Estimates for ideal, clean interfaces

P6422 TaSi2(10-10) on Im-3m K(110) by surrogate r2SCAN+rVV10 => ideal work of separation 1.1 J/m^2
Pm-3m CoAl(110) on C2/m TaSb2(10-1) by surrogate r2SCAN+rVV10 => ideal work of separation 1.8 J/m^2
ThN(100)/Os(10-11) by surrogate r2SCAN+rVV10 => ideal work of separation 3.4 J/m^2
LaCd(110)/AlInN2(110) [wurtzite (10-10)] by surrogate r2SCAN+rVV10 (remark: this method failed a lab check: work of separation) => ideal work of separation 2.7 J/m^2